Estimated by a model fitted to DFT

{"compound": "monoclinic HfO₂", "space_group": "P2₁/c", "system": "silver-yttrium pair (Ag_{Hf}–Y_{Hf})", "method": "ML-estimated hybrid DFT (HSE06)", "E_bind (> 0 is attractive) for Ag_{Hf}⁺ + Y_{Hf}⁻ → (Ag_{Hf}–Y_{Hf})⁰ [eV]": 0.81}
{"compound": "3C-SiC", "system": "chlorine-tellurium pair (Cl_{C}–Te_{C})", "method": "ML-predicted hybrid DFT (HSE06)", "E_bind (> 0 is attractive) for Cl_{C}³⁺ + Te_{C}²⁺ → (Cl_{C}–Te_{C})⁵⁺ [eV]": -2.25}
{"compound": "α-Al₂O₃", "space_group": "R-3c", "system": "barium-beryllium pair (Ba_{Al}–Beᵢ)", "method": "estimated hybrid DFT (HSE06)", "E_bind (> 0 is attractive) for Fermi energy at mid-gap [eV]": 1.48}
{"compound": "Si", "system": "bromine-antimony pair (Br_{Si}–Sb_{Si})", "method": "ML-predicted hybrid DFT (HSE06)", "E_bind (> 0 is attractive) for Br_{Si}⁰ + Sb_{Si}⁺ + e⁻ → (Br_{Si}–Sb_{Si})⁰ [eV]": 0.89}
{"compound": "GaN", "system": "tellurium-vacancy pair (Te_{N}–V_{Ga})", "method": "estimated hybrid DFT (HSE06)", "E_bind (> 0 is attractive) for Fermi energy at the valence band edge [eV]": 3.23}
{"compound": "zinc blende Si₀.₅Ge₀.₅", "system": "hydrogen-manganese pair (Hᵢ–Mnᵢ), alloy with ordered site occupancy", "method": "ML-estimated hybrid DFT (HSE06)", "E_bind (> 0 is attractive) for neutral defects [eV]": 1.86}
{"compound": "ordered Hf₀.₅Zr₀.₅O₂", "space_group": "Pc", "system": "carbon-tellurium pair (C_{Hf}–Te_{O}), alloy with ordered site occupancy", "method": "surrogate hybrid DFT (HSE06)", "E_bind (> 0 is attractive) for C_{Hf}⁴⁻ + Te_{O}⁰ → (C_{Hf}–Te_{O})⁴⁻ [eV]": 2.52}
{"compound": "zinc-blende GaAs", "space_group": "F-43m", "system": "Cd on Ga's site next to Mn on Ga's site", "method": "surrogate hybrid DFT (HSE06)", "E_bind (> 0 is attractive) for Cd_{Ga}⁻ + Mn_{Ga}⁺ → (Cd_{Ga}–Mn_{Ga})⁰ [eV]": 0.34}
{"compound": "AlN", "system": "lithium-chlorine pair (Li_{Al}–Clᵢ)", "method": "ML-estimated hybrid DFT (HSE06)", "E_bind (> 0 is attractive) for Fermi energy at mid-gap [eV]": 2.45}
{"compound": "bixbyite In₂O₃", "system": "hafnium-nitrogen pair (Hf_{In}–Nᵢ)", "method": "ML-predicted hybrid DFT (HSE06)", "E_bind (> 0 is attractive) for Hf_{In}⁺ + Nᵢ⁺ → (Hf_{In}–Nᵢ)²⁺ [eV]": -0.07}